Surrogate-model predictions (not first-principles results)

P212121 Ag2GeO3(001) on Fd-3m Ge(110), fit 2 by ML-r²SCAN+rVV10 (remark: this method failed a lab check) → ideal work of separation (W_sep) 2.0 J/m2